Output of a DFT surrogate (not first-principles results)

Calculations on the TaB/AlN(10-10) interface with ML-r2SCAN meta-GGA yield an interface energy of 3.21 J/m².